Output of a DFT surrogate (not simulated directly).

According to ML-r2SCAN, a neutral Cr vacancy in CrMoN2 (P21/m) (Cr-rich) has an energy of formation of 1.87 eV.